Approximate values from a learned model for known or invented materials (not calculations)

* amorphous In47Si26Sn20Zn7 oxide: ML-r²SCAN+rVV10 (remark: a learned potential made the glass) elastic modulus (E) 98 GPa
* tetragonal Cu2HgGeS4 (001) with a cubic beryllium sulfide (110) overlayer, coincidence cell 2: ML-r²SCAN+rVV10 with HSE06 band edges valence band lineup (BeS measured from Cu2HgGeS4) -2.24 eV
* BaB2Se4 in Cc, (010) surface, from the bulk band edges: ML-DFT-HSE06 VBM depth below vacuum 5.89 eV
* tetragonal titanium aluminide (001) deposited on marcasite-type nickel diantimonide (101): ML-r²SCAN+rVV10 (remark: this method failed a lab check) ideal work of separation (W_sep) 3.41 J/m^2
* C-type lutetium oxide (110) with a tetragonal cadmium germanium arsenide (101) overlayer: ML-r²SCAN+rVV10 with HSE06 band edges valence band lineup (CdGeAs2 measured from Lu2O3) 2.46 eV
* interface between a-Sn0.8Al0.2O1.38N0.35 and gallium nitride: ML-r²SCAN with hybrid band edges (remark: a learned potential made the glass; this method failed a lab check) conduction-band offset ΔEc (Sn0.8Al0.2O1.38N0.35 minus GaN) -0.60 eV
* (111)-oriented tetragonal Nb2WCo surface in P4_2/mmc, no. 131: ML-DFT-r2SCAN surface energy 2.81 J/m^2
* osmium (0001) deposited on 4H-type silicon carbide (11−20): ML-r²SCAN+rVV10 (remark: this method failed a lab check) separation work 3.54 J/m^2
* tetragonal Zr2WSe7 in P4/mcc, no. 124: ML-r²SCAN+rVV10 formation enthalpy -0.96 eV/atom
* junction between lead metastannate and SrZrxTi1−xO3 (x = 0.75) on a (001) BaZr0.75Sn0.25O3 substrate: an ML model of a dielectric-dependent hybrid + spin-orbit coupling (remark: this method failed a lab check) valence band lineup (PbSnO3 measured from SrZr0.75Ti0.25O3) 0.64 eV
* nickel (111) deposited on potassium chloride (110): ML-r²SCAN+rVV10 with HSE06 band edges Schottky barrier to the conduction band 2.52 eV
* cubic barium stannate (110) deposited on half-Heusler yttrium platinum antimonide (110): ML-r²SCAN+rVV10 (remark: this method failed a lab check) ideal work of separation (W_sep) 1.96 J/m^2
* tetragonal PbO3 in P-42_1m, no. 113: ML-DFT-HSE06 formation enthalpy -0.24 eV/atom
* osmium (0001) deposited on TaN-terminated tungsten carbide-type tantalum nitride (10−11): ML-r²SCAN+rVV10 (remark: this method failed a lab check) separation work 4.18 J/m^2
* YMg12Sc3 in R-3m: ML-DFT-r2SCAN bulk modulus B0 43.4 GPa
* platinum disulfide monolayer contacted by tin (100): ML-r²SCAN+rVV10 unrelaxed interfacial cleavage energy 0.49 J/m^2
* tetragonal LaMnCuF8 in P4, no. 75: ML-DFT-HSE06 predicted band-gap energy 3.36 eV
* (130)-oriented orthorhombic HfW2N4 surface in Pbcm, no. 57, from the bulk band edges: ML-DFT-HSE06 VBM depth below vacuum 4.22 eV
* orthorhombic Ca7H12I2 in Cmmm, no. 65: ML-DFT-r2SCAN hole effective mass 1.23 m0
* orthorhombic Lu2ZnSe4 in Pnma, no. 62: ML-DFT-r2SCAN predicted band-gap energy 2.20 eV
* Rh3Ti/a-HfO2 gate stack: ML-DFT-r2SCAN (remark: a learned potential made the glass) work of separation with slabs frozen at the interface geometry 2.32 J/m^2
* orthorhombic dicobalt silicide (100) deposited on tetragonal Sr3Ti2O7 (001): ML-r²SCAN+rVV10 with HSE06 band edges (remark: this method failed a lab check) Schottky barrier to the conduction band 0.40 eV
* triclinic C15H11BrN2O in P-1, no. 2: ML-r²SCAN+rVV10 formation enthalpy -0.02 eV/atom
* (Ge,Yb)Ox-inserted amorphous SiO2/HfO2 (inserted cations: 50% Ge, 50% Yb): ML-DFT-r2SCAN (remark: a learned potential made the glass; this method failed a lab check; the HfO2 is largely crystalline) threshold voltage shift ΔVth -0.124 V